Wherever a method is named below, the value is a machine-learned estimate of what it would give, not a calculation or measurement. Some random noise has been added.

For the interface between Cu(001) and TaN(001) (rock salt type) containing 12.5 atoms of F per square nanometre (remark: not checked against measurements), the work of separation (relaxed separated slabs minus the joined interface, per unit area, with the impurity on its preferred side) expected from ML-r2SCAN is 0.59 J m⁻².
The ML-r2SCAN functional places the segregation energy (energy change on moving the dopant from inside the semiconductor to its most stable interface site) for an interstitial Zn atom placed at the Sc$_5$Sn$_3$-on-Si(100) interface (remark: an idealized interface) at -2.3 eV.
Checked the ML-HSE06 binding energy E$_{b}$ for neutral defects (positive means attraction) for the Re–Sr complex (Re$_{\mathrm{Ce}}$–Sr$_{\mathrm{Ce}}$) in fluorite ceria and got about 1.2 eV.
The attachment energy (one extra neutral interstitial joining a neutral cluster, positive if bound) obtained with ML-HSE06 for a dopant-vacancy complex of composition Be4V in Ge (germanium) after capturing interstitial Ta is 2.7 eV.
Entry for interstitial H next to interstitial Ru in 4H-SiC (P63mc): ML-HSE06 binding energy (positive if they attract) (between neutral defects) = 2.1 eV.
If you need the relaxed separation work for In(101) on Al-ended aluminium diboride-type AlB$_2$(0001) with S at a coverage of 0.86 ML where the two meet (remark: this method has passed no lab check, and failed one on pairs that react), ML-r2SCAN+rVV10 gives 0.4 J m⁻².
The ML-r2SCAN+rVV10 value of the work of separation (relaxed separated slabs minus the joined interface, per unit area, with the impurity on its preferred side) for In(101) in contact with zircon-type HfSiO$_4$(101) across an interface containing F at an areal density of 4.0 nm^-2 (remark: this method failed a lab check: a work of adhesion's change between two substrates) is 1.6 J m⁻².
With ML-r2SCAN, the work of adhesion (energy per area to part the interface into relaxed surfaces, leaving the impurity where the energy is lower) for Hf-ended orthorhombic perovskite-type SrHfO$_3$(101) covered first with 11.3 Ti atoms per square nanometre and then with La(001) (remark: not checked against measurements) is 1.4 J m⁻².
For a system consisting of the Cd(0001)/B-ended aluminium diboride-type HfB$_2$(0001) interface after the addition of a sheet density of 1.4e15 O atoms per cm² (remark: not checked against measurements), the ML-r2SCAN separation energy per unit area (after relaxation, impurity kept on the side that minimizes the energy) is 0.0 J m⁻².
ML-r2SCAN+rVV10 predicts the relaxed separation energy per unit area for Ag(111) on B-ended aluminium diboride-type TaB$_2$(0001) with 3.5e14 atoms/cm² of Ti trapped beneath the film (remark: this method has passed no lab check, and failed one on pairs that react) to be about 2.8 J m⁻².
For reference, the ML-HSE06 binding energy Eb for neutral defects (positive means attraction) for a pair made of a Ga dopant on a La site and a Br dopant on an O site in hexagonal lanthanum sesquioxide is 0.9 eV.
The ML-HSE06 number for the E_bind (positive if bound) for neutral defects of the F_i-F_i complex in zinc blende SiGe (F-43m, an ordered alloy) is 1.00 eV.
The value we adopt for the ML-HSE06 pair binding energy (positive = bound) for neutral defects of the yttrium–vacancy pair (VSi–YSi) in Si is about 3.21 eV.
Result for a film of Zr(0001) on A-type sesquioxide-type La$_2$O$_3$(0001) with Al at a coverage of 1.08 ML at the interface (remark: this method failed a lab check: a work of adhesion's change between two substrates), ML-r2SCAN+rVV10 level, relaxed separation work: 1.5 J m⁻².
Going by ML-HSE06, the trapping energy (energy released when the neutral cluster binds one more neutral interstitial) for α-Ge containing an extra Pd atom between lattice sites attached to a single As4V defect should be 1.9 eV.
For the interface between Co(0001) and pseudobrookite-type Ta$_3$N$_5$(011) containing H at a dose of 1.1e15 cm^-2 (remark: not checked against measurements), the relaxed separation work at the ML-r2SCAN level of theory is about 1.1 J m⁻².
When La(111) on rock salt-type TiN(001) with a sheet density of 1.1e15 F atoms per cm² trapped beneath the film (remark: this method has passed no lab check, and failed one on pairs that react) is treated with ML-r2SCAN+rVV10, the relaxed work of separation is about 0.84 J m⁻².
